These calculated values have been blurred a little, so none is exact

[approximate HSE06] wurtzite GaN, Ga interstitial adjacent to one Zn atom in place of a host Ga atom (remark: Zn_Ga–Ga_i(0) has rearranged away from the named sites): binding energy (positive if they attract) (Zn_Ga(-1) + Ga_i(+1) → Zn_Ga–Ga_i(0)) = 1.03 eV